# A fitted model's guesses for materials that may not exist (not first-principles results)

With ML-r²SCAN, we obtain for tetragonal VW4Ir5 (space group P4/mmm) an estimated E_g of 0.00 eV.
With ML-r²SCAN, we obtain for trigonal Cs2Tl4O7 (space group P-31m) an estimated E_g of 0.35 eV.
With ML-r²SCAN, we obtain for rhombohedral Al12Ge (space group R-3) an estimated E_g of 0.00 eV.
With ML-r2SCAN+rVV10, we obtain for triclinic Ba4Ge5B2Te3Se8 (space group P1) an estimated E_g of 1.27 eV.